the monoclinic LaVO4 (001)/cubic ZrO2 (110) interface was studied in ML-r2SCAN+rVV10 with HSE06 band edges, where its valence band offset Ev(film) − Ev(substrate) equals -1.03 eV.